Estimates from a network trained on simulations for materials that may not exist (not calculations)

When NaCrCo2P6O19 (P2/c) is calculated with ML-r²SCAN+U, the incompressibility is 72 GPa.

We ran ML-r2SCAN on CaRhGa₆ (P4/mmm) and found that its incompressibility is 82 GPa.

We ran ML-r2SCAN on Y₃Sc₅O₁₂ (Ia3̄d) and found that its incompressibility is 145 GPa.

When Mo₂BeB (Amm2) is calculated with ML-r2SCAN, the incompressibility is 280 GPa.

When BaSr₅ScSn₃N₂ (Cmmm) is calculated with ML-r2SCAN, the incompressibility is 44.6 GPa.

We ran ML-r2SCAN on Ta₃BeB₅ (P6̄2m) and found that its incompressibility is 298 GPa.

When MgV2SbPbS5 (Amm2) is calculated with ML-r²SCAN+rVV10, the incompressibility is 67 GPa.

When Hf₇Ta₄Co₁₂ (P2/m) is calculated with ML-r2SCAN, the incompressibility is 178 GPa.

When Mg₁₂Zn₂RhO₁₅ (C2/c) is calculated with ML-r2SCAN, the incompressibility is 172 GPa.

When AcMgGa2 (Pnma) is calculated with ML-r2SCAN, the incompressibility is 55 GPa.

When TlLa2PS2 (P-3m1) is calculated with ML-r2SCAN, the incompressibility is 52 GPa.

We ran ML-r2SCAN on HfNb3C4 (R-3m) and found that its incompressibility is 297 GPa.

We ran ML-r2SCAN on Ra₃ScTa₂Nb₆Mo₆ (P2₁/m) and found that its incompressibility is 57 GPa.

We ran ML-r2SCAN on Zr₄TeP₂S (R3m) and found that its incompressibility is 125 GPa.

We ran ML-r2SCAN on Sc3B (P63/mmc) and found that its incompressibility is 72 GPa.

When Ba₃SrMg₁₂TeSe₁₅ (P1) is calculated with ML-r²SCAN+rVV10, the incompressibility is 41.3 GPa.

When TiSn₃Hg₆Ge₄Te₁₆ (P1̄) is calculated with ML-r2SCAN, the incompressibility is 19.9 GPa.

When Ti₃Nb₄GaSbC₃ (I4̄m2) is calculated with ML-r2SCAN, the incompressibility is 181 GPa.

When Sc₈BTa₄S₃ (R3̄m) is calculated with ML-r²SCAN+rVV10, the incompressibility is 102 GPa.

We ran ML-r2SCAN on KH₃Ta₂W₂O₁₂ (R3̄m) and found that its incompressibility is 109 GPa.

When Li2Zn2C3 (P-3m1) is calculated with ML-r²SCAN+rVV10, the incompressibility is 78 GPa.

When RbTaMoSeS3 (Pmm2) is calculated with ML-r²SCAN+rVV10, the incompressibility is 54 GPa.

When Lu3Fe9Co3H8 (C2/c) is calculated with ML-r2SCAN, the incompressibility is 134 GPa.

We ran ML-r²SCAN+rVV10 on Bi₂InS₄ (R3̄m) and found that its incompressibility is 39.9 GPa.

When Na₂PdF₆ (Fm3̄m) is calculated with ML-r2SCAN, the incompressibility is 36.7 GPa.

We ran ML-r2SCAN on La5Zn2Te (I4/mcm) and found that its incompressibility is 41.9 GPa.

When RhBe4Ga (F-43m) is calculated with ML-r2SCAN, the incompressibility is 171 GPa.

When Ba₃Cu₄Al₄ (I4̄3m) is calculated with ML-r2SCAN, the incompressibility is 51.8 GPa.

When Sc₈SnS₄ (I4/m) is calculated with ML-r2SCAN, the incompressibility is 77 GPa.

When sillenite-type Bi₁₂TiO₂₀ is calculated with ML-r2SCAN, the incompressibility is 57 GPa.

We ran ML-r2SCAN on CaCu₃SnGe (P6₃/mmc) and found that its incompressibility is 84 GPa.

When Na₅Ti₂V₃Ge₅Se₁₅ (P1̄) is calculated with ML-r²SCAN+rVV10, the incompressibility is 42.9 GPa.